Provenance: each value below was estimated by a machine-learned model emulating the named method, and none was calculated or measured. Some random noise has been added.

The predicted interfacial work of separation for the Rh(111)/LaAlO3(10-14) (rhombohedral perovskite structure) boundary decorated with Mg at 6.6 atoms per nm² (remark: this method failed a lab check: a work of adhesion's change between two substrates), using ML-predicted r2SCAN+rVV10, is 1.4 J/m2.
The entry for CrB-type TaB(111) coated with Ga(010), with 6.8e14 atoms/cm² of Al at the boundary (remark: not checked against measurements) records the ML-predicted r2SCAN relaxed film-substrate work of separation as 2.3 J/m².
Turning to Ta2C(01-11) (anti-CdI2 structure) coated with Hf(0001), with 0.58 ML of C at the boundary (remark: not checked against measurements), the ML-predicted r2SCAN work of adhesion (energy per area to part the interface into relaxed surfaces, leaving the impurity where the energy is lower) amounts to about 4.5 J/m².
For V-ended 211 MAX-type V2AlC(0001) coated with Sn(100), with N at 0.50 monolayer coverage at the boundary (remark: this method has passed no lab check, and failed one on pairs that react), ML-predicted r2SCAN+rVV10 gives the work of separation (relaxed separated slabs minus the joined interface, per unit area, with the impurity on its preferred side) as about 1.8 J/m².
The table lists the ML-predicted r2SCAN separation energy per unit area (after relaxation, impurity kept on the side that minimizes the energy) for the interface between CuPd(110) and HfO2(101) (tetragonal zirconia structure) containing F at 1/4 monolayer coverage (remark: not checked against measurements) as 0.76 J/m2.
Our ML-predicted r2SCAN+rVV10 estimate of the relaxed work of separation for the NiAl(110)/rutile-type MgF2(100) stack with a sheet density of 7.9e14 Ti atoms per cm² between the layers (remark: this method failed a lab check: a work of adhesion's change between two substrates) is about 0.8 J/m².
This section concerns a film of Cu(001) on CoSi(110) (FeSi structure) with 0.56 ML of Zr at the interface (remark: this method has passed no lab check, and failed one on pairs that react), whose relaxed adhesion energy (work per area to split the interface, minimized over which surface keeps the impurity) in ML-predicted r2SCAN+rVV10 is 3.42 J/m².
Within ML-predicted r2SCAN+rVV10, the film-substrate work of separation (including relaxation, with the impurity remaining on the surface where it is more stable) for the Os(0001)/TiO2(100) (rutile structure) boundary decorated with B impurities at 1.0e15 cm⁻² (remark: this method failed a lab check: a work of adhesion's change between two substrates) comes to 2.3 J/m2.
ML-predicted r2SCAN+rVV10 puts the work of adhesion (energy per area to part the interface into relaxed surfaces, leaving the impurity where the energy is lower) for rhenium diboride-type ReB2(10-10) coated with NiAl(110), with N impurities at 3.5e14 cm⁻² at the boundary (remark: this method has passed no lab check, and failed one on pairs that react) at 3.52 J/m².
Method: ML-predicted r2SCAN+rVV10; property: work of separation (relaxed separated slabs minus the joined interface, per unit area, with the impurity on its preferred side); structure: an interface holding Cl impurities at 7.4e14 cm⁻² between W(110) and LaAlO3(11-20) (rhombohedral perovskite structure) (remark: this method failed a lab check: a work of adhesion's change between two substrates); value: 0.4 J/m².
